Estimated by a model fitted to DFT

- orthorhombic Ag3Sn(001) on top of tetragonal tin(110): ML-predicted r2SCAN+rVV10 work of separation per unit area 1.23 J/m^2
- zirconium(0001) deposited on MgB-ended magnesium diboride (10−14) (aluminium diboride structure): ML-predicted r2SCAN+rVV10 (remark: this method has passed no lab check, and failed one on pairs that react) interface separation energy 3.7 J/m^2